Approximate values from a learned model:

We ran ML-r2SCAN with HSE06's shift on amorphous gallium-germanium-sulfur (42 at.% Ga, 25 at.% Ge and 33 at.% S) (remark: a learned potential made the glass; this method failed a lab check) and found that its estimated Tauc gap energy ET is 0.98 eV.

When amorphous Al19S54Se27 is calculated with ML-r2SCAN with HSE06's shift (remark: a learned potential made the glass; this method failed a lab check), the estimated Tauc gap energy ET is 1.75 eV.